{"formula": "Ti3Ir2SnO", "sg": "Fd-3m, No. 227", "xc": "ML-DFT-HSE06", "estimated VBM–CBM gap [eV]": 0.00}
{"formula": "Co2BP3O12", "sg": "C2, No. 5", "xc": "ML-DFT-HSE06", "estimated VBM–CBM gap [eV]": 2.89}
{"formula": "Ra2SnBi2Te3Se2O", "sg": "P-1", "xc": "ML-HSE06+D3", "estimated VBM–CBM gap [eV]": 0.92}
{"formula": "Ag2CdSnTe4", "sg": "Pc", "xc": "ML-GW (G₀W₀@r²SCAN)", "estimated VBM–CBM gap [eV]": 0.88}